A fitted model's guesses (not first-principles results).

| crystal | functional | remark | result |
|---|---|---|---|
| monolayer α-In2Se3 (octahedral In down) supported on VS2 | ML-r2SCAN+rVV10 | - | work per unit area to rigidly separate the interface 0.25 J/m^2 |
| Fe/CdS (10-10) metal-semiconductor junction | ML-r²SCAN | - | interface energy E_int 3.12 J/m^2 |
| Rh (001) on MgAl2O4 (001) | ML-r2SCAN+rVV10 with HSE06 band edges | - | E_c − E_F at the interface 3.58 eV |
| BaGe on InGaAs2(001) | ML-r2SCAN with HSE06 band edges | this method failed a lab check | E_c − E_F at the interface -0.31 eV |